# A fitted model's guesses for materials that may not exist

| crystal | symmetry | functional | static relative permittivity |
|---|---|---|---|
| Ba4Mo3O12(SeO3) | P1 | ML-r2SCAN and HSE06 | 12.0 |
| Ca2GeAs4S10 | P4_2/mbc | ML-r2SCAN and r2SCAN+rVV10 | 11.4 |
| CaAgAsO4 | Pnma | ML-r2SCAN meta-GGA | 8.4 |
| SrMgCoF6 | P-31c | ML-r2SCAN+U and HSE06 | 6.25 |
| Cu3MnInSnO6 | P1 | ML-r2SCAN+U and PBEsol+U | 11.5 |
| Rb2Sb2 | Pbam | ML-HSEsol | 9.7 |
| Li3La2(BO3)3 | Amm2 | ML-r2SCAN meta-GGA | 12.7 |
| Li5NiOF5 | P4/mmm | ML-r2SCAN+U and HSE06 | 8.8 |
| defect chalcopyrite ZnIn2Se4 | - | ML-r2SCAN meta-GGA | 10.2 |
| Ca5Ga6S14 | Cmc21 | ML-r2SCAN meta-GGA | 12.5 |
| BaZnSiO4 | Cm | ML-r2SCAN meta-GGA | 9.2 |
| K3TiF8 | Cmcm | ML-r2SCAN and HSE06 | 7.2 |
| BeAlHO3 | Cm | ML-r2SCAN meta-GGA | 7.3 |
| Na3Pr2YO6 | Fddd | ML-r2SCAN meta-GGA | 17.7 |
| Mg30ZnVO32 | P4/mmm | ML-r2SCAN+U and HSE06 | 9.1 |
| Li2HgPbS4 | Pmn2_1 | ML-r2SCAN meta-GGA | 11.7 |
| RbY(SeO3)2 | P6_3mc | ML-r2SCAN meta-GGA | 7.8 |
| SrZnB2O5 | C2 | ML-r2SCAN meta-GGA | 7.7 |
| Zn2GaMoO5 | R3m | ML-r2SCANh | 9.8 |
| Sc2SeS2 | Immm | ML-r2SCANh | 17.3 |
| BaCu2O3 | Cmmm | ML-r2SCAN+U+rVV10, with HSE06's ε∞ | 11.4 |
| Ag4Ge3PbO12 | C2/c | ML-r2SCAN and HSE06 | 12.7 |
| BaMnP2S8 | P-3 | ML-r2SCAN and r2SCAN+rVV10 | 20.0 |
| Ag25Bi3O18 | P-3 | ML-r2SCAN and HSE06 | 14.4 |